Estimates for ideal, clean interfaces

Within ML-estimated r2SCAN+rVV10, the fcc Al (110)/orthorhombic NdGaO3 (001) interface (remark: this method failed a lab check: work of separation) is found to have an ideal work of separation of 1.9 J/m².
Within ML-estimated r2SCAN+rVV10, the cubic Cs2GeF6 (110)/cubic BP (110) interface is found to have an ideal work of separation of 0.4 J/m².